## GeS2 [P21/c], As on Ge's site
ML-HSE06 results
remark: further charges may be stable
trap level Et − Ev (0/+): 1.78 eV

## BaPt2(AsO4)2 [R-3], (0001) surface, from the bulk band edges
ML-r2SCAN+U results
ionization potential (IP): 4.40 eV

## Mo(110) deposited on BeAl2O4(101)
ML-r2SCAN+rVV10 with HSE06 band edges results
φBn: 4.16 eV

## Mg4P6N12Se [I-43m], native phosphorus interstitial (P_i)
ML-HSE06 results
remark: further charges may be stable
trap level Et − Ev (0/+): 3.30 eV

## Sr3Al8Ga4Se21 [Pc]
ML-HSE06 results
predicted bandgap: 3.22 eV

## a-SiLaON (37 at.% Si, 4.6 at.% La, 13.4 at.% O and 45 at.% N)
ML-r2SCAN results
remark: a learned potential made the glass
dielectric constant κ (static): 10.1

## Co5B2As [I4/mcm]
ML-r2SCAN results
predicted bandgap: 0.00 eV

## K6MnTe4 [P6_3mc]
ML-r2SCAN+rVV10 results
modulus of rigidity: 8.1 GPa

## CaMgIrPt [Cmcm]
ML-r2SCAN results
predicted bandgap: 0.00 eV

## V3Cu2 [Cmcm], (011) slab
ML-r2SCAN+rVV10 results
vacuum work function: 4.09 eV

## CeB4O6(OH)2I [Cc]
ML-HSE06 results
predicted bandgap: 4.00 eV

## As in the Ti matrix (T = 550 K)
ML-r2SCAN results
grain boundary segregation free energy: -0.47 eV

## Ti7In3 [Immm]
ML-r2SCAN+rVV10 results
modulus of rigidity: 51 GPa

## LiSbBr4 [P2/m], (10-1) surface
ML-r2SCAN+rVV10 results
ionization potential (IP): 6.50 eV

## Sr2CaAlWN5 [P-1]
ML-r2SCAN results
static dielectric constant κ: 13.3

## Ge0.875Sn0.125/Si0.96875Ge0.03125 on Si0.75Ge0.25(001)
ML-HSE06 + spin-orbit coupling results
remark: this method failed a lab check
VBO (Ge0.875Sn0.125 relative to Si0.96875Ge0.03125): 1.17 eV